an ML model of the study of adsorption in HSE06+D4 (starting from r2SCAN's structures) predicts that Gd2F3 (102) in P42/mcm, No. 132 has an adsorption energy of CO by HSE06+D4 of -2.0 eV.